Values estimated by a neural network for materials that may not exist.

ZnSb$_2$As$_2$ (R$\bar{3}$m, #166); ML-r2SCAN+rVV10; E$_f$: 0.05 eV atom⁻¹
MgCuIr$_4$Ga$_2$ (P4/mmm, #123); ML-r2SCAN; E$_f$: -0.33 eV atom⁻¹
Hf$_2$TaV$_3$O$_{14}$ (R$\bar{3}$, #148); ML-r2SCAN+U; E$_f$: -2.96 eV atom⁻¹
Sr2RhPt (R-3); ML-r2SCAN; E$_f$: -0.53 eV atom⁻¹
Ca$_6$FeMnN$_6$ (P$\bar{6}$, #174); ML-r2SCAN; E$_f$: -0.97 eV atom⁻¹
Ba$_2$LaNpO$_6$ (P2$_1$/c, #14); ML-r2SCAN; E$_f$: -3.39 eV atom⁻¹
Ga7AlO12 (P-1); ML-r2SCANh; E$_f$: -2.26 eV atom⁻¹
ScZr$_{23}$Ge$_{12}$ (P4/mbm, #127); ML-r2SCAN; E$_f$: -0.75 eV atom⁻¹
PbZn$_3$ (R$\bar{3}$m, #166); ML-r2SCAN+rVV10; E$_f$: 0.10 eV atom⁻¹
NaCsCu$_2$F$_6$ (I422, #97); ML-r2SCAN+U; E$_f$: -2.36 eV atom⁻¹
Sn$_4$TeS$_3$ (Pmn2$_1$, #31); ML-r2SCAN+rVV10; E$_f$: -0.39 eV atom⁻¹
Chevrel-phase BiMo$_6$Se$_8$; ML-r2SCAN; E$_f$: -0.55 eV atom⁻¹